# ML estimates for possibly hypothetical materials (not calculations)

triclinic C9H12O8Cd in #2 was studied in ML-r2SCAN+rVV10 shifted to the HSE06 gap, where its double refraction at long wavelengths equals 0.29.